Surrogate-model predictions for known or invented materials (not calculations)

R-3m MgAl2Se4(0001) on Fm-3m PbSe(111) by ML-r2SCAN+rVV10 with HSE06 band edges => ΔE_c (MgAl2Se4 relative to PbSe) 0.31 eV
LuNbO4(010) on a CaS(100) substrate by ML-r2SCAN+rVV10 with HSE06 band edges => ΔE_c (LuNbO4 relative to CaS) -0.89 eV